Surrogate-model predictions

We ran surrogate hybrid DFT (HSE06) on a Li-for-In substitution neighboring a C-for-In substitution in indium monophosphide (remark: shallow levels aren't counted) and found that its E(1+/0) - E_VBM is 0.15 eV. We ran ML-DFT (r2SCAN) on interstitial Cu (Cu(i)) diffusion in magnesium monoxide (q=0) and found that its migration barrier is 0.44 eV. We ran surrogate hybrid DFT (HSE06) on Ba on Zr's site next to Mg on Zr's site in monoclinic ZrO2 (P21/c) (remark: shallow levels aren't counted) and found that its E(2-/4-) - E_VBM is 2.48 eV. We ran surrogate hybrid DFT (HSE06) on a W-for-Hf substitution neighboring a Hf-on-O antisite defect in ferroelectric orthorhombic hafnium(IV) oxide and found that its complex binding energy (positive if bound) for (Hf(O)-W(Hf))•••• from Hf(O)•••• + W(Hf)× is 1.71 eV. When Cl on N's site next to Sn on Al's site in wurtzite AlN (P63mc) is calculated with ML-estimated hybrid DFT (HSE06), the complex binding energy (positive if bound) for neutral defects is 2.24 eV. We ran ML-estimated hybrid DFT (HSE06) on Fe at an interstitial site neighboring Fe at an interstitial site in aluminium arsenide and found that its complex binding energy (positive if bound) for E_F = E_v + E_g/2 is 0.38 eV. We ran ML-estimated hybrid DFT (HSE06) on Be at an interstitial site neighboring an Al-for-Ge substitution in hexagonal germanium(IV) oxide and found that its complex binding energy (positive if bound) for E_F = E_v + E_g/2 is 2.19 eV. When a C-on-Si antisite defect neighboring an As-for-Si substitution in zincblende carborundum is calculated with ML-estimated hybrid DFT (HSE06), the complex binding energy (positive if bound) for (As(Si)-C(Si))• from As(Si)• + C(Si)× is 0.04 eV. We ran estimated hybrid DFT (HSE06) on C at an interstitial site neighboring a S-for-Si substitution in zincblende Si0.5Ge0.5 (F-43m) (an ordered alloy) and found that its complex binding energy (positive if bound) for (S(Si)-C(i))× from S(Si)× + C(i)× is 1.94 eV. When interstitial W (W(i)) diffusion in β-gallium sesquioxide (C2/m) (q=+3) is calculated with ML-predicted DFT (r2SCAN), the migration barrier is 1.59 eV. We ran estimated hybrid DFT (HSE06) on N at an interstitial site neighboring N at an interstitial site in α-quartz silicon(IV) oxide and found that its complex binding energy (positive if bound) for (N(i)-N(i))× from N(i)× + N(i)× is 2.9 eV. When an Y-for-Ga substitution neighboring a Sr-for-Ga substitution in gallium monoarsenide is calculated with ML-predicted hybrid DFT (HSE06) (remark: shallow levels aren't counted), the E(0/1-) - E_VBM is 0.16 eV. We ran ML-hybrid DFT (HSE06) on a K-for-Al substitution neighboring a Hf-for-Al substitution in α-aluminum(III) oxide (remark: shallow levels aren't counted) and found that its E(2+/1+) - E_VBM is 0.29 eV. When Be on Hf's site next to Be on Hf's site in HfZrO4 (Pc) (an ordered alloy) is calculated with estimated hybrid DFT (HSE06), the complex binding energy (positive if bound) for (Be(Hf)-Be(Hf))× from Be(Hf)× + Be(Hf)× is 2.16 eV. We ran ML-predicted hybrid DFT (HSE06) on a Te-for-O substitution neighboring a Ga-for-Ti substitution in anatase titanium(IV) oxide (I4_1/amd) (remark: shallow levels aren't counted) and found that its E(7+/5+) - E_VBM is 1.01 eV. We ran ML-hybrid DFT (HSE06) on a Ni-for-Si substitution neighboring a C-for-N substitution in sinoite (disilicon dinitride oxide) and found that its complex binding energy (positive if bound) for p-type limit, E_F = E_v is 1.62 eV.